Estimates from a network trained on simulations for materials that may not exist:

Ca3Al2O6 (space group I4/mmm); ML-r²SCAN+U; estimated hydrostatic deformation potential of the gap (dE_g/dlnV): -2.6 eV
Rh2PdAu3Zn4 (space group P-4m2); ML-r2SCAN meta-GGA; reflectance at the dip: 49 %